Estimates for ideal, clean interfaces

We ran estimated r2SCAN+rVV10 on NiAl(110) on C(110) (diamond structure) (remark: this method failed its lab check) and found that its work of separation is 3.75 J/m2.

We ran estimated r2SCAN+rVV10 on cubic ScNiSb(110) deposited on monoclinic HfSe<sub>3</sub>(001) and found that its work of separation is 1.07 J/m2.

We ran estimated r2SCAN+rVV10 on tetragonal Nb<sub>4</sub>O<sub>5</sub>(100) deposited on orthorhombic BaPd(010) and found that its work of separation is 1.73 J/m2.

When cubic HoRh(110) deposited on monoclinic ZrMo<sub>2</sub>O<sub>8</sub>(001) is calculated with estimated r2SCAN+rVV10 (remark: this method failed a lab check: work of separation), the work of separation is 2.35 J/m2.